| Compound | Symmetry | System | Theory | Formation energy of a close antisite pair [eV] |
|---|---|---|---|---|
| monoclinic K₃Dy₂BiO₆ | C2/m | one dysprosium and one bismuth atom with their lattice sites swapped, charge: 0 | ML-r²SCAN+rVV10 | -0.13 |
| Rb2SnGe2O7 | P-421m | Ge and Sn on each other's sites, charge: 0 | ML-r2SCAN | 0.45 |
| tetragonal Ta₄Co₅Sb₅ | I4̄ | one tantalum and one cobalt atom with their lattice sites swapped, charge: 0 | ML-r2SCAN | 2.69 |
| rhombohedral Mg₂NbVO₆ | R3 | one magnesium and one vanadium atom with their lattice sites swapped, charge: 0 | ML-r²SCAN+U | 0.44 |
| tetragonal CsCo₃Ge₄ | I4̄m2 | one cesium and one germanium atom with their lattice sites swapped, charge: 0 | ML-r2SCAN | 3.79 |
| Y2MoO5 | Pnma | Mo and Y on each other's sites, charge: 0 | ML-r²SCAN+U | 2.16 |
| Ca2MnAlPO3 | P4/nmm | Al and Ca on each other's sites, charge: 0 | ML-r2SCAN | 3.86 |
| cubic Nb₃Ga | Pm3̄n | one niobium and one gallium atom with their lattice sites swapped, charge: 0 | ML-r2SCAN | 0.37 |